Surrogate-model predictions for possibly hypothetical materials

ML-r2SCAN with HSE06 band edges run on ZrNi/InAlAs2(001) contact (remark: this method failed a lab check) finished: n-SBH = 0.4 eV
ML-r2SCAN with HSE06 band edges run on Hf3Si2/ZnO(10-10) contact (remark: this method failed a lab check) finished: n-SBH = -0.2 eV
ML-r2SCAN with HSE06 band edges run on Rh3Te2/ZnO(0001) contact (remark: this method failed a lab check) finished: n-SBH = -0.5 eV
ML-r2SCAN with HSE06 band edges run on Pd2Ga/Ge(001) contact (remark: this method failed a lab check) finished: n-SBH = 0.6 eV
ML-r2SCAN with HSE06 band edges run on ScNi/diamond(110) contact (remark: this method failed a lab check) finished: n-SBH = 4.3 eV
ML-r2SCAN with HSE06 band edges run on Ta2Se/6H-SiC(0001) contact (remark: this method failed a lab check) finished: n-SBH = 0.5 eV
ML-r2SCAN with HSE06 band edges run on TaAl3 on diamond(111) (remark: this method failed a lab check) finished: n-SBH = 4.4 eV
ML-r2SCAN with HSE06 band edges run on NiP/ZnS(110) contact (remark: this method failed a lab check) finished: n-SBH = 1.7 eV